Approximate values from a learned model (not calculations):

When InLiNb3Rh3Sn4 (space group Imma) (temperature: 300) is calculated with ML-r2SCAN, the isotropic average of the lattice thermal conductivity tensor at 300 K without isotopic disorder (phonon Boltzmann equation, r2SCAN meta-GGA) is 6.9 W m⁻¹ K⁻¹. We ran ML-r2SCAN+rVV10 on CaSe4Y2 (space group I-42d) (at 300 K) and found that its lattice thermal conductivity κ_l in the absence of isotopic disorder is 1.41 W m⁻¹ K⁻¹. When CsSmS2 (space group R-3m) is calculated with ML-r2SCAN, the isotropic average of the lattice thermal conductivity tensor at 300 K without isotopic disorder (phonon Boltzmann equation, r2SCAN meta-GGA) is 3.3 W m⁻¹ K⁻¹. When Al3AsB3La9MgSe22 (space group P2_1/c) (temperature: 300) is calculated with ML-r2SCAN, the isotropic average of the lattice thermal conductivity tensor at 300 K without isotopic disorder (phonon Boltzmann equation, r2SCAN meta-GGA) is 0.74 W m⁻¹ K⁻¹. When ordered MgS0.5Se0.5 (space group I-42d) (at 300 K) is calculated with ML-r2SCAN+rVV10, the lattice thermal conductivity κ_l in the absence of isotopic disorder is 14.9 W m⁻¹ K⁻¹. When AuO2Y (space group P2/c) (temperature: 300) is calculated with ML-r2SCAN+rVV10, the isotropic average of the lattice thermal conductivity tensor at 300 K without isotopic disorder (phonon Boltzmann equation, r2SCAN meta-GGA) is 7.9 W m⁻¹ K⁻¹. We ran ML-r2SCAN on MgNa4P14 (space group P1) (temperature: 300) and found that its isotropic average of the lattice thermal conductivity tensor at 300 K without isotopic disorder (phonon Boltzmann equation, r2SCAN meta-GGA) is 0.41 W m⁻¹ K⁻¹. We ran ML-r2SCAN on AlFrH8N4 (space group P4/n) (at 300 K) and found that its lattice thermal conductivity κ_l in the absence of isotopic disorder is 1.59 W m⁻¹ K⁻¹.